Y₇Al₂P₄Ru₂ in P3̄ by ML-DFT (r2SCAN) => ε″ (interband, 0.5 eV) 37.2
Ag₅InF₆ in C2/m by ML-r²SCAN + SOC => spin-splitting energy ΔE (VB) 0.00 meV